Machine-learning estimates, not calculations

When P on Ga's site next to a vacancy of N in wurtzite GaN (space group P63mc) is calculated with ML-estimated DFT-HSE06, the pair binding energy for P_Ga[0] + Va_N[+] → (P_Ga-Va_N)[+] (isolated defects minus complex) is 1.86 eV. We ran surrogate DFT-HSE06 on silicon incorporated on the oxygen sublattice complexed with the lithium interstitial in hafnium dioxide (HfO2) (space group Pca21) and found that its pair binding energy for neutral pair from neutral constituents (isolated defects minus complex) is 2.85 eV. We ran ML-estimated DFT-HSE06 on carbon incorporated on the arsenic sublattice complexed with yttrium incorporated on the gallium sublattice in zinc blende gallium(III) arsenide and found that its pair binding energy for C_As[-] + Y_Ga[0] → (C_As-Y_Ga)[-] (isolated defects minus complex) is 0.31 eV. When substitutional arsenic complexed with substitutional magnesium in diamond cubic elemental silicon (space group Fd-3m) is calculated with ML-estimated DFT-HSE06, the pair binding energy for As_Si[+] + Mg_Si[-] → (As_Si-Mg_Si)[0] (isolated defects minus complex) is 1.16 eV. When potassium incorporated on the tungsten sublattice complexed with the copper interstitial in 2H-tungsten(IV) selenide is calculated with surrogate DFT-HSE06, the pair binding energy for K_W[0] + Cu_i[+] → (K_W-Cu_i)[+] (isolated defects minus complex) is 0.49 eV. When substitutional antimony complexed with the copper interstitial in germanium-I is calculated with ML-DFT-HSE06, the pair binding energy for Fermi level at the conduction band minimum (isolated defects minus complex) is -0.11 eV. When beryllium incorporated on the silicon sublattice complexed with the potassium interstitial in 4H-carborundum (space group P63mc) is calculated with ML-estimated DFT-HSE06, the pair binding energy for Be_Si[-] + K_i[+] → (Be_Si-K_i)[0] (isolated defects minus complex) is 1.18 eV. When gallium incorporated on the molybdenum sublattice complexed with nitrogen incorporated on the sulfur sublattice in molybdenite (molybdenum(IV) sulfide) (space group P63/mmc) is calculated with ML-predicted DFT-HSE06, the pair binding energy for neutral pair from neutral constituents (isolated defects minus complex) is 0.35 eV. When nitrogen incorporated on the oxygen sublattice complexed with phosphorus incorporated on the oxygen sublattice in B4 zinc(II) oxide is calculated with ML-predicted DFT-HSE06, the pair binding energy for N_O[2+] + P_O[+] → (N_O-P_O)[3+] (isolated defects minus complex) is 2.43 eV. When tantalum incorporated on the aluminum sublattice complexed with the aluminum self-interstitial in sapphire (aluminium oxide) is calculated with estimated DFT-HSE06, the pair binding energy for Ta_Al[2-] + Al_i[-] → (Ta_Al-Al_i)[3-] (isolated defects minus complex) is 3.58 eV. When lanthanum incorporated on the scandium sublattice complexed with the fluorine interstitial in cubic scandium(III) oxide (space group Ia-3) is calculated with ML-estimated DFT-HSE06, the pair binding energy for neutral pair from neutral constituents (isolated defects minus complex) is 0.53 eV. When P on Ga's site next to interstitial F in InGaZnO4 (space group P2/m) (an ordered alloy) is calculated with estimated DFT-HSE06, the pair binding energy for Fermi level at the valence band maximum (isolated defects minus complex) is -0.33 eV. When Cl on As's site next to Cl on As's site in CuAu-I ordered InGaAs2 (space group P-4m2) (an ordered alloy) is calculated with ML-estimated DFT-HSE06, the pair binding energy for Cl_As[0] + Cl_As[0] → (Cl_As-Cl_As)[0] (isolated defects minus complex) is 0.58 eV. We ran estimated DFT-HSE06 on O on N's site next to Sc on Si's site in beta-Si3N4 (space group P63/m) and found that its pair binding energy for O_N[-] + Sc_Si[-] → (O_N-Sc_Si)[2-] (isolated defects minus complex) is 0.08 eV. We ran ML-DFT-HSE06 on molybdenum incorporated on the strontium sublattice complexed with the nickel interstitial in antiferrodistortive strontium titanium oxide and found that its pair binding energy for Mo_Sr[4+] + Ni_i[2+] → (Mo_Sr-Ni_i)[6+] (isolated defects minus complex) is 0.1 eV. When sulfur incorporated on the oxygen sublattice complexed with selenium incorporated on the oxygen sublattice in monoclinic zirconium oxide (space group P21/c) is calculated with surrogate DFT-HSE06, the pair binding energy for S_O[2+] + Se_O[0] → (S_O-Se_O)[2+] (isolated defects minus complex) is 1.04 eV. We ran ML-estimated DFT-HSE06 on the fluorine interstitial complexed with the lithium interstitial in tetragonal rutile stannic oxide and found that its pair binding energy for F_i[0] + Li_i[+] → (F_i-Li_i)[+] (isolated defects minus complex) is 0.35 eV. When tin incorporated on the silicon sublattice complexed with tin incorporated on the silicon sublattice in low quartz (silicon dioxide) is calculated with ML-predicted DFT-HSE06, the pair binding energy for neutral pair from neutral constituents (isolated defects minus complex) is -0.15 eV. We ran ML-DFT-HSE06 on Mn on Zr's site next to Zn on Hf's site in HfZrO4 (space group Pc) (an ordered alloy) and found that its pair binding energy for Mn_Zr[2+] + Zn_Hf[+] → (Mn_Zr-Zn_Hf)[3+] (isolated defects minus complex) is 0.45 eV. When carbon incorporated on the nitrogen sublattice complexed with hafnium incorporated on the boron sublattice in boron nitride (BN) (space group F-43m) is calculated with ML-DFT-HSE06, the pair binding energy for Fermi level in the middle of the gap (isolated defects minus complex) is 0.83 eV. We ran estimated DFT-HSE06 on indium incorporated on the germanium sublattice complexed with the chromium interstitial in zinc blende SiGe (atomically ordered alloy) and found that its pair binding energy for neutral pair from neutral constituents (isolated defects minus complex) is 1.4 eV. When C on N's site next to S on O's site in Si2N2O (space group Cmc21) is calculated with ML-estimated DFT-HSE06, the pair binding energy for C_N[0] + S_O[+] → (C_N-S_O)[+] (isolated defects minus complex) is 0.77 eV. When the chlorine interstitial complexed with the nickel interstitial in rutile titania (space group P42/mnm) is calculated with surrogate DFT-HSE06, the pair binding energy for Cl_i[+] + Ni_i[2+] → (Cl_i-Ni_i)[3+] (isolated defects minus complex) is 0.15 eV. When Pt on C's site next to a vacancy of C in C (space group Fd-3m) is calculated with ML-DFT-HSE06, the pair binding energy for Pt_C[2-] + Va_C[-] → (Pt_C-Va_C)[3-] (isolated defects minus complex) is 7.6 eV.